{"formula": "FeSBr7", "sg": "Pc", "xc": "ML-HSE", "estimated direct gap Eg^dir [eV]": 2.71}
{"formula": "MgPtGeO4", "sg": "Imma", "xc": "ML-HSE", "estimated direct gap Eg^dir [eV]": 2.02}
{"formula": "Tl2SeS3", "sg": "Pnma", "xc": "ML-HSE", "estimated direct gap Eg^dir [eV]": 1.76}
{"formula": "BeAlAsS", "sg": "I-4", "xc": "ML-r²SCAN", "estimated direct gap Eg^dir [eV]": 2.21}
{"formula": "NaK3Li12Si4O16", "sg": "I4/m", "xc": "ML-r²SCAN", "estimated direct gap Eg^dir [eV]": 5.65}
{"formula": "MnCd(AsO4)2", "sg": "P21/m", "xc": "ML-HSE", "estimated direct gap Eg^dir [eV]": 3.03}
{"formula": "Cu2Sc3CrO8", "sg": "R-3m", "xc": "ML-r²SCAN", "estimated direct gap Eg^dir [eV]": 0.65}
{"formula": "Rb3CeHo2S6", "sg": "C2/m", "xc": "ML-r2SCAN+rVV10", "remark": "4f levels left out", "estimated direct gap Eg^dir [eV]": 0.85}
{"formula": "CdZn6O7", "sg": "R3", "xc": "ML-HSE", "estimated direct gap Eg^dir [eV]": 2.05}
{"formula": "As4S5Se", "sg": "Cm", "xc": "ML-HSE", "estimated direct gap Eg^dir [eV]": 2.00}
{"formula": "RbCu3O4", "sg": "C2/m", "xc": "ML-HSE", "estimated direct gap Eg^dir [eV]": 2.24}
{"formula": "B21H48N3NaZn", "sg": "P1", "xc": "ML-r2SCAN+rVV10", "estimated direct gap Eg^dir [eV]": 4.16}
{"formula": "NaRbBeCl4", "sg": "P21/m", "xc": "ML-HSE", "estimated direct gap Eg^dir [eV]": 6.89}
{"formula": "FrRbTe", "sg": "Pnma", "xc": "ML-r2SCAN+rVV10", "estimated direct gap Eg^dir [eV]": 2.21}
{"formula": "Y3TaN10O31", "sg": "Cc", "xc": "ML-r2SCAN+rVV10", "estimated direct gap Eg^dir [eV]": 3.39}
{"formula": "Ta3TeI6Sn", "sg": "Cm", "xc": "ML-HSE06+D3", "estimated direct gap Eg^dir [eV]": 1.01}
{"formula": "CaSc2TiS6", "sg": "P-3m1", "xc": "ML-r²SCAN", "estimated direct gap Eg^dir [eV]": 1.12}
{"formula": "BScWO6", "sg": "P-31c", "xc": "ML-HSE", "estimated direct gap Eg^dir [eV]": 4.22}
{"formula": "Be6SiCl4F12", "sg": "I-43m", "xc": "ML-HSE", "estimated direct gap Eg^dir [eV]": 7.60}
{"formula": "Zn2Ga2O5", "sg": "P-4m2", "xc": "ML-r²SCAN", "estimated direct gap Eg^dir [eV]": 1.71}
{"formula": "AgAlGe2O6", "sg": "C2/c", "xc": "ML-r²SCAN", "estimated direct gap Eg^dir [eV]": 2.00}
{"formula": "CdSeO3 (cadmium selenite)", "sg": "P21/m", "xc": "ML-r²SCAN", "estimated direct gap Eg^dir [eV]": 3.74}
{"formula": "As2CoO5", "sg": "C2/c", "xc": "ML-HSE", "estimated direct gap Eg^dir [eV]": 4.07}
{"formula": "CsCoBiF6", "sg": "Imma", "xc": "ML-HSE", "estimated direct gap Eg^dir [eV]": 4.33}
{"formula": "Ca4Te3Se", "sg": "P2/c", "xc": "ML-r2SCAN+rVV10", "estimated direct gap Eg^dir [eV]": 2.13}
{"formula": "UBi2O7", "sg": "Cmcm", "xc": "ML-HSE", "estimated direct gap Eg^dir [eV]": 0.83}
{"formula": "Na2(H6TeO6)(SeO4)", "sg": "C2/c", "xc": "ML-r²SCAN", "estimated direct gap Eg^dir [eV]": 4.19}
{"formula": "ScTlSbP2Se8", "sg": "P-1", "xc": "ML-r2SCAN+rVV10", "estimated direct gap Eg^dir [eV]": 1.58}
{"formula": "La2GaBiO6", "sg": "C2/m", "xc": "ML-r²SCAN", "estimated direct gap Eg^dir [eV]": 3.29}
{"formula": "Sr4Bi2S", "sg": "Cmce", "xc": "ML-HSE", "estimated direct gap Eg^dir [eV]": 1.06}
{"formula": "Zn2Sn2As3P", "sg": "P2221", "xc": "ML-r2SCAN+rVV10", "estimated direct gap Eg^dir [eV]": 0.50}
{"formula": "Cd2V2O7 (cadmium pyrovanadate)", "sg": "C2/m", "xc": "ML-HSE", "estimated direct gap Eg^dir [eV]": 4.13}